Estimates for ideal, clean interfaces

We ran surrogate r2SCAN+rVV10 on P6_3/mcm Hf5Si3(10-10) on a F-43m YNiSb(110) substrate (remark: this method failed a lab check: work of separation) and found that its work of separation is 2.88 J m-2. When Fddd Ag2SO4(001) on a R-3m Ba3As2O8(0001) substrate is calculated with surrogate r2SCAN+rVV10, the work of separation is 0.6 J m-2. When Fd-3m Si(100) on an I4/mcm KN3(001) substrate is calculated with surrogate r2SCAN+rVV10, the work of separation is 0.9 J m-2. We ran surrogate r2SCAN+rVV10 on Pmmn CuTe(001) on a P6_3/mcm Zr5Si3(10-10) substrate and found that its work of separation is 2.14 J m-2. When Fm-3m Pt(100) on a Pnma ZrPtGe(001) substrate is calculated with surrogate r2SCAN+rVV10, the work of separation is 4.53 J m-2. When K(110) on V2C(110) (ζ-Fe2N structure) is calculated with surrogate r2SCAN+rVV10 (remark: this method has passed no lab check, and failed one on pairs that react), the work of separation is 1.02 J m-2. We ran surrogate r2SCAN+rVV10 on R-3m CuRhO2(10-14) on a P-3m1 AgScSe2(10-10) substrate and found that its work of separation is 2.45 J m-2. When Fd-3m MgCu2(100) on P63/m Nb3Se4(10-10) is calculated with surrogate r2SCAN+rVV10, the work of separation is 1.49 J m-2. We ran surrogate r2SCAN+rVV10 on Pm-3m TaIr3(110) on a P4_2/mnm Ti2N(110) substrate and found that its work of separation is 5.65 J m-2. When Pt(111) on TiC(001) (rock salt structure) is calculated with surrogate r2SCAN+rVV10 (remark: this method has passed no lab check, and failed one on pairs that react), the work of separation is 3.23 J m-2. We ran surrogate r2SCAN+rVV10 on Pbcn W2C(010) on a Fm-3m PtSn2(111) substrate and found that its work of separation is 2.62 J m-2. When Pmc2_1 InGaN2(010) [wurtzite (10-10)] on a Pnma Sr2Sn(001) substrate is calculated with surrogate r2SCAN+rVV10, the work of separation is 1.8 J m-2. When Pm-3n Mo3Ga(110) on a R-3m RbTmS2(0001) substrate is calculated with surrogate r2SCAN+rVV10 (remark: this method failed a lab check: work of separation), the work of separation is 0.5 J m-2. When P6_3/mmc Pt2B(0001) on a P4/mmm TaRu(110) substrate is calculated with surrogate r2SCAN+rVV10, the work of separation is 4.65 J m-2. We ran surrogate r2SCAN+rVV10 on I41/amd Sn(110) on Fm-3m PbSe(110) (remark: this method failed a lab check: work of separation) and found that its work of separation is 0.66 J m-2. We ran surrogate r2SCAN+rVV10 on P-3m1 SnSe2(0001) on a Fm-3m RbBr(100) substrate and found that its work of separation is 0.22 J m-2. We ran surrogate r2SCAN+rVV10 on Cmcm ZrSi(010) on Pm-3m BaSnO3(100) (remark: this method failed a lab check: work of separation) and found that its work of separation is 1.77 J m-2. When P63/mmc Nb2AlC(10-10) on Pm-3m YbPd(110) is calculated with surrogate r2SCAN+rVV10, the work of separation is 1.91 J m-2. We ran surrogate r2SCAN+rVV10 on Pm-3m ThTe(111) on a Cmcm ScGe2(010) substrate and found that its work of separation is 2.75 J m-2. When P6/mmm VB2(10-11) on an I4/mmm RbAgO(110) substrate is calculated with surrogate r2SCAN+rVV10 (remark: this method failed a lab check: work of separation), the work of separation is 0.54 J m-2. When P6/mmm SrPd5(0001) on a P6_3/mmc Sc2O2S(0001) substrate is calculated with surrogate r2SCAN+rVV10 (remark: this method failed a lab check: work of separation), the work of separation is 1.06 J m-2. When P3221 SiO2(10-10) on P21/c TaON(100) is calculated with surrogate r2SCAN+rVV10, the work of separation is 3.56 J m-2. We ran surrogate r2SCAN+rVV10 on P-4m2 AlInP2(001) [zincblende (100)] on an I4_1/amd ScVO4(101) substrate and found that its work of separation is 0.9 J m-2. We ran surrogate r2SCAN+rVV10 on I4/mmm MoSi2(101) on a P-3m1 Ag2F(01-11) substrate and found that its work of separation is 2.07 J m-2.